Surrogate-model predictions

crystal  symmetry  system  theory  remark  result
HfO2  Pca21  In_Hf-F_i complex  ML-predicted HSE06  shallow levels aren't counted  +1/0 level, VBM-referenced 0.67 eV
α-quartz SiO2  -  empty O lattice site adjacent to the Sc-on-Si substitution  ML-predicted HSE06  shallow levels aren't counted  ε(+1/-1) referenced to the valence band edge 4.2 eV